Machine-learning estimates, not calculations

## Pm-3m YbHg(110) with a P6_3/mmc Ti(10-11) overlayer
estimated r2SCAN+rVV10 results
work per unit area to separate the interface into two free surfaces: 2.6 J/m2

## Fm-3m LaH2(110) on P-4m2 InGaAs2(100) [zincblende (110)]
estimated r2SCAN+rVV10 results
remark: this method failed a lab check: work of separation
work per unit area to separate the interface into two free surfaces: 1.96 J/m2

## F-43m TiPtGe(100) with a Pnnm PtGe2(110) overlayer
estimated r2SCAN+rVV10 results
remark: this method failed a lab check: work of separation
work per unit area to separate the interface into two free surfaces: 2.32 J/m2

## C2/m Ga4GeO8(20-1) with a Fd-3m Ti2C(111) overlayer
estimated r2SCAN+rVV10 results
remark: this method failed a lab check: work of separation
work per unit area to separate the interface into two free surfaces: 4.17 J/m2

## I4/mmm Sr2TiO4(001) with a Pa-3 CuS2(100) overlayer
estimated r2SCAN+rVV10 results
remark: this method failed a lab check: work of separation
work per unit area to separate the interface into two free surfaces: 0.57 J/m2

## Pm-3m Ca3PN(110) with a C2/c GdNbO4(110) overlayer
estimated r2SCAN+rVV10 results
work per unit area to separate the interface into two free surfaces: 1.59 J/m2

## P42/ncm AuBr(001) on Fm-3m SrF2(111)
estimated r2SCAN+rVV10 results
work per unit area to separate the interface into two free surfaces: 0.18 J/m2

## P4/mbm Ta3B2(111) on P63/mmc Hf(0001)
estimated r2SCAN+rVV10 results
work per unit area to separate the interface into two free surfaces: 4.67 J/m2